Formula & Method & Interface energy per unit area [J m⁻²] \\
\hline
NbRh on 6H-SiC(000-1) & ML-r2SCAN meta-GGA & 0.9 \\
LaIr5 on AlGaAs2(001) & ML-r2SCAN meta-GGA & -0.5 \\
AuSb$_{2}$/AlGaN$_{2}$(10$\bar{1}$0) metal-semiconductor junction & ML-r2SCAN meta-GGA & 1.8 \\
LaSi/diamond(110) metal-semiconductor junction & ML-r2SCAN meta-GGA & 3.6 \\